{"formula": "Sb(0001)/ML InSe", "xc": "ML-r2SCAN+rVV10", "work of adhesion W_adh for rigid separation [J/m2]": 0.23}
{"formula": "In(101)/ML MoTe₂", "xc": "ML-r2SCAN+rVV10", "work of adhesion W_adh for rigid separation [J/m2]": 0.45}
{"formula": "Ta(110)/ML PbI₂", "xc": "ML-r2SCAN+rVV10", "work of adhesion W_adh for rigid separation [J/m2]": 2.30}
{"formula": "TiC(100)/ML GeSe", "xc": "ML-r2SCAN+rVV10", "work of adhesion W_adh for rigid separation [J/m2]": 0.90}
{"formula": "monolayer SnSe on Pt(111)", "xc": "ML-r2SCAN+rVV10", "work of adhesion W_adh for rigid separation [J/m2]": 1.91}
{"formula": "Ni(111)/ML SnSe", "xc": "ML-r2SCAN+rVV10", "work of adhesion W_adh for rigid separation [J/m2]": 1.70}
{"formula": "Hf(0001)/ML GaSe", "xc": "ML-r2SCAN+rVV10", "work of adhesion W_adh for rigid separation [J/m2]": 4.26}
{"formula": "Pb(100)/ML antimonene", "xc": "ML-r2SCAN+rVV10", "work of adhesion W_adh for rigid separation [J/m2]": 0.38}